Estimated by a model fitted to DFT

At the surrogate HSE06 level, Be on Si's site next to K on C's site in 4H-SiC (P63mc) (remark: shallow levels aren't counted) shows a transition level below conduction band (+2/+1) of 2.68 eV.

According to ML-HSE06, the Be_Si-Li_Si complex in β-Si3N4 has a binding energy (positive if they attract) (Be_Si(-1) + Li_Si(0) → Be_Si–Li_Si(-1)) of 1.06 eV.